Within ML-DFT (r2SCAN), FePdNiIr [Pmmm] is found to have a bandgap calculated with spin–orbit coupling (SOC) of 0.0 eV. RbNpCl6 [R-3] was studied in ML-r2SCAN+rVV10 shifted to the HSE06 gap, where its birefringence in the long-wavelength limit equals 0.016. Within ML-r2SCAN+U shifted to the HSE06 gap, MgNiSnO(VO4)2 [Pnma, orthorhombic] is found to have a photovoltaic efficiency limit of a 0.5 μm film from direct optical transitions of 0 %. Zn2TeSe [I-42d] was studied in ML-r2SCAN+rVV10, where its mean atomic volume equals 25 Å³ per atom. Within ML-r2SCAN + SOC, Cs7LiSi8 [Pa-3] is found to have a spin-splitting energy ΔE (CB) of 0 meV. GeRh2Zn3 [P6/mmm, hexagonal] was studied in ML-DFT (r2SCAN), where its calculated density equals 8.9 g/cm³. Within ML-hybrid DFT (HSE06), Y2Zn3Cu3Sb3O14 [P2_1/c, monoclinic] is found to have an electronic contribution to the polarizability of 42 Å³ per formula unit. HfSn(BO3)2 [R-3, rhombohedral] was studied in ML-DFT (r2SCAN), where its ZPE equals 91 meV/atom. BaSO4 [Cc] was studied in ML-hybrid DFT (HSE06), where its reflectivity below the band gap equals 0.051. ScIr2 [Fd-3m, cubic] was studied in ML-DFT (r2SCAN), where its imaginary part of the dielectric function at 633 nm equals 43. Within ML-r2SCAN shifted to the HSE06 gap, CsBeVO4 [Pnma, orthorhombic] is found to have a real refractive index (589 nm) of 1.9. Within ML-DFT (r2SCAN), olivine-type LiScSiO4 is found to have a F_vib(50 K) of 83 meV/atom.